Compound & Symmetry & System & Theory & Remark & Result \\
\hline
amorphous Zn73Ta27 oxide & - & - & an ML model of a learned potential & - & ρ_mass 5.48 g/cm³ \\
Hf5Mn23B6C6 & P-1 & - & ML-r2SCAN & - & K0 148 GPa \\
GaAs (110) covered by RuSb & - & - & ML-r2SCAN & - & interfacial energy σ 0.72 J m-2 \\
Cu3Fe2ScO6 & P63/mcm, #193 & - & ML-r2SCAN+U & - & estimated energy gap 1.35 eV \\
Ca3Sc2Ti3O12 & Ia-3d, #230 & - & ML-r2SCAN & without LO-TO splitting & ω_max(Γ) 846 cm⁻¹ \\
V2Ni3Ti & I4 & (211) surface & ML-r2SCAN & - & workfunction 4.18 eV \\
amorphous Co53Fe22Mo25 & - & - & ML-r2SCAN & a learned potential made the glass & mass density ρm 9.11 g/cm³ \\
Ga2SbN (110) surface & I-42d, #122 & - & ML-r2SCAN+rVV10 & - & surface energy per unit area 0.76 J m-2 \\
V3Fe2Pt3 & Immm & (011) surface & ML-r2SCAN & - & workfunction 4.18 eV \\
LiV4O10 & I4/mmm, #139 & - & ML-r2SCAN+U & - & formation energy -2.33 eV/atom \\
rhombohedral ZnSnF6 (11-20)/B1 KF (100) heterojunction & - & - & ML-r2SCAN+rVV10 with HSE06 band edges & - & band offset VBM(film) − VBM(substrate) -3.14 eV \\
Y4ZnGa3 & P4/mmm & (110) surface & an ML model of the study of adsorption in HSE06 (starting from r2SCAN's structures) & - & ΔE_ads(CO) at the HSE06 level -1.59 eV \\
BaRh(BO3)F2 & P-62c, #190 & neutral B vacancy (V_B), B-rich growth conditions & ML-r2SCAN & - & E_form 8.18 eV \\
zinc ferrite & Fd-3m, #227 & Zn–Fe antisite pair, charge: 0 & ML-r2SCAN+U & - & energy required to interchange two atoms on nearby lattice sites 0.47 eV \\
Cu2GeTeS2 & Imm2, #44 & - & ML-r2SCAN & - & static relative permittivity 14.1 \\
YSi2Al5 & Cmme, #67 & - & ML-r2SCAN & - & formation energy -0.18 eV/atom \\